Within ML-HSE06 + SOC, In0.5625Al0.4375As0.25P0.75/HgZnSe (Hg content 6.25%), coherently strained to (001)-oriented GaAs (remark: this method failed a lab check) is found to have a band offset VBM(In0.5625Al0.4375As0.25P0.75) − VBM(Hg0.0625Zn0.9375Se) of 0.33 eV.
rhombohedral Ta3Zn3Re3Si2Pt7 in R3m was studied in ML-DFT-r2SCAN, where its bulk modulus K equals 234 GPa.
a (131)-oriented monoclinic TaBeB surface in C2/m was studied in ML-DFT-r2SCAN, where its E_vac − EF equals 4.70 eV.
Ca5P3F in P63/mmc was studied in ML-DFT-r2SCAN (remark: without LO-TO splitting), where its highest phonon wavenumber at q = 0 (without LO–TO splitting) equals 378 cm⁻¹.
One manganese and one vanadium atom with their lattice sites swapped in tetragonal MnVSe2 in P4/mmm (charge: 0) was studied in ML-DFT-r2SCAN, where its energy cost of swapping two nearby atoms equals 0.45 eV.
β-Al1.5In0.25Ga0.25O3/β-Al0.25In0.25Ga1.5O3, coherently strained to (010)-oriented β-Ga2O3 was studied in an ML model of a dielectric-dependent hybrid + SOC (remark: this method failed a lab check), where its band offset VBM(β-Al1.5In0.25Ga0.25O3) − VBM(β-Al0.25In0.25Ga1.5O3) equals -0.20 eV.
Within ML-r2SCAN with HSE06 band edges, Nb3Sn on ZnO(10-10) (remark: this method failed a lab check) is found to have a Schottky barrier height for electrons of -0.10 eV.
non-crystalline SiTaOxNy (Si:Ta = 92:8, O:N = 86:14) was studied in ML-DFT-r2SCAN (remark: a learned potential made the glass), where its formation energy E_f equals -2.58 eV/atom.
non-crystalline Sn0.53Bi0.2Zn0.18Ga0.09O1.675 was studied in ML-r2SCAN+rVV10 (remark: a learned potential made the glass), where its Young's modulus equals 100 GPa.
Within ML-HSE06 + SOC, InAlP (In content 18.75%)/InAsP (P content 81.25%), coherently strained to (110)-oriented GaAs (remark: this method failed a lab check) is found to have a band offset VBM(In0.1875Al0.8125P) − VBM(InAs0.1875P0.8125) of -0.74 eV.
Within ML-DFT-HSE06, the N vacancy (V_N) in triclinic H7Br4N6O in P-1 (remark: further charges may be stable) is found to have a transition level ε(+/0) measured from the VBM of 1.07 eV.
trigonal Ba3SrTe2O9 in P-3m1 was studied in ML-DFT-r2SCAN, where its predicted bandgap energy equals 0.00 eV.
Within ML-HSE06 + SOC, Zn0.3125Cd0.6875Se0.875Te0.125/InP on GaAs(001) (remark: this method failed a lab check) is found to have a band offset CBM(InP) − CBM(Zn0.3125Cd0.6875Se0.875Te0.125) of 0.20 eV.
Fr3(B12H12)Cl in R-3m was studied in ML-r2SCAN+rVV10, where its shear elastic modulus equals 10.2 GPa.
Within ML-r2SCAN+rVV10 with HSE06 band edges, the cubic KBr(100)/cubic SrTiO3(110) interface is found to have a band offset VBM(KBr) − VBM(SrTiO3) of -0.13 eV.
tetragonal Zr5B2Te in P4/mmm was studied in ML-r2SCAN+D4, where its shear elastic modulus equals 70 GPa.
PdAs2 on BeTe(110) was studied in ML-DFT-r2SCAN, where its energy per unit interface area equals 1.07 J m-2.
ScNb7Al4Ni12 in Pmmm was studied in ML-DFT-r2SCAN, where its E_f equals -0.37 eV/atom.
Within ML-DFT-r2SCAN, monoclinic BaAg3GaS4 in C2/c is found to have an E_f of -0.87 eV/atom.
Within ML-DFT-r2SCAN, FYCu2Zn2 in P-3m1 is found to have a shear elastic modulus of 33.4 GPa.
the tetragonal CuGaS2(110)/zircon-type HfSiO4(101) interface was studied in ML-r2SCAN+rVV10 with HSE06 band edges, where its band offset VBM(CuGaS2) − VBM(HfSiO4) equals 2.61 eV.
Within ML-r2SCAN+rVV10, a cubic LaPb3(100)/hexagonal Pt2B(0001) stack (remark: this method failed a lab check) is found to have a work of separation W_sep of 2.82 J m-2.
Ag8GeS6 in Pmn21 was studied in ML-DFT-r2SCAN, where its effective hole mass equals 1.86 m₀.
cubic caesium niobate (CsNbO3) in Fd-3m was studied in ML-DFT-r2SCAN, where its E_f equals -2.72 eV/atom.
Within ML-DFT-r2SCAN, amorphous Si87Ta9Al4 oxynitride with 34% N (remark: a learned potential made the glass) is found to have a predicted Eg (with band tails) of 2.56 eV.
Interstitial S in LiHfSbS4 in Imma was studied in ML-r2SCAN with HSE06 band edges (remark: further charges may be stable), where its transition level ε(+/0) measured from the VBM equals 0.25 eV.
As and Sb on each other's sites in Al8SbAs7 in F-43m (charge: 0) was studied in ML-DFT-r2SCAN, where its energy cost of swapping two nearby atoms equals -0.33 eV.
Within ML-DFT-r2SCAN, monoclinic Sr5Si4 in C2/m is found to have an E_f of -0.49 eV/atom.
Within ML-r2SCAN+rVV10, single-layer GeSe/NiSi2(111) is found to have an unrelaxed interfacial cleavage energy of 1.09 J m-2.
Within ML-DFT-r2SCAN, a (114)-oriented tetragonal Hf2Sb surface in I-4m2 is found to have a r²SCAN adsorption energy of H2O of -1.19 eV.
a (100)-oriented monoclinic Ta2CdPt3Se8S2 surface in C2 was studied in ML-DFT-r2SCAN, where its surface energy per unit area equals 0.16 J m-2.
Within ML-HSE06 + SOC, InGaAs (In content 56.25%)/Al0.3125Ga0.6875As0.6875Sb0.3125, coherently strained to (001)-oriented In0.625Al0.375As (remark: this method failed a lab check) is found to have a band offset VBM(In0.5625Ga0.4375As) − VBM(Al0.3125Ga0.6875As0.6875Sb0.3125) of -0.19 eV.